Q: What does ML-r²SCAN give for non-crystalline SiAlBZrOxNy (Si:Al:B:Zr = 56:20:13:11, O:N = 35:65) (remark: a learned potential made the glass)?
A: The static dielectric constant is 9.2.

Q: What does ML-HSE06 give for a substitutional chlorine impurity at the oxygen site (Cl_O) in Sc2O3 (Ia-3) (remark: further charges may be stable)?
A: The (0/-1) defect level above the top of the valence band is 5.34 eV.

Q: What does ML-r²SCAN give for Hf2Ru (Pnma)?
A: The bulk modulus is 152 GPa.

Task: estimate the ML-r²SCAN+rVV10 result for a neutral oxygen monovacancy (V_O) in Mg7ZrGa14Pb10O40 (P1) (oxygen-rich environment).
Answer: E_f 3.73 eV

Q: What does ML-r²SCAN give for non-crystalline In0.5Mg0.37Zn0.13O1.25 (remark: a learned potential made the glass)?
A: The static dielectric constant is 13.6.

Task: estimate the ML-r²SCAN with HSE06 band edges result for N on O's site in Li2ScIO6 (R3) (remark: further charges may be stable).
Answer: (0/-1) defect level above the top of the valence band 2.76 eV

Q: What does ML-r²SCAN with HSE06 band edges give for ScRe2 on AlN(10-10) (remark: this method failed a lab check)?
A: The n-SBH is 2.65 eV.

Task: estimate the ML-r²SCAN result for Al at infinite dilution in fcc Cu.
Answer: solution enthalpy referenced to the pure solute element -0.76 eV

Task: estimate the ML model of a dielectric-dependent hybrid with spin–orbit coupling result for K0.5Ag0.5NbO3/LaAl0.75Y0.25O3 on BaTiO3(001) (remark: this method failed a lab check).
Answer: valence band step from LaAl0.75Y0.25O3 to K0.5Ag0.5NbO3 0.38 eV

Task: estimate the ML-HSE06 result for the (012) surface of Cs2Er2Hf2Mo3S15 (Fmmm) (from the bulk band edges) (remark: 4f levels left out).
Answer: ionisation energy 5.70 eV

Q: What does ML-HSE06 give for ZnScAlTiO6 (P-4m2)?
A: The predicted bandgap is 4.40 eV.

Task: estimate the ML-r²SCAN result for Al3Sc in contact with ZrO2 (remark: a learned potential made the glass).
Answer: unrelaxed work of separation 2.36 J m-2

Q: What does ML-r²SCAN with HSE06's shift give for non-crystalline Hf0.43Ge0.38Ta0.19O2.095 (remark: a learned potential made the glass; this method failed a lab check)?
A: The predicted Tauc optical gap is 5.08 eV.

Q: What does ML-r²SCAN+rVV10 give for a neutral Co vacancy in Fe15CoP64 (C2) (Co-rich)?
A: The E_f is 3.07 eV.

Q: What does ML-r²SCAN give for Ge3Ir2PdSeS2 (P21/c)?
A: The static dielectric constant is 23.3.

Task: estimate the ML-r²SCAN result for LiInTe (Pnma).
Answer: bulk modulus 22.2 GPa